Surrogate-model predictions

formula, functional, remark, result
Fd-3m LaRu2(110) on Im-3m Ta(110), ML-r2SCAN+rVV10, -, work per unit area to separate the interface into two free surfaces 4.53 J m⁻²
L12 Ni3Si(111) on top of fcc Co(100), ML-r2SCAN+rVV10, -, work per unit area to separate the interface into two free surfaces 4.3 J m⁻²
P63/mmc Mo2GaC(0001) on P63/mmc AlTi4N3(0001), ML-r2SCAN+rVV10, -, work per unit area to separate the interface into two free surfaces 6.42 J m⁻²
Au(001) on NiSi(111) (MnP structure), ML-r2SCAN+rVV10, "this method has passed no lab check, and failed one on pairs that react", reversible work per unit area to separate the interface into two free surfaces 2.55 J m⁻²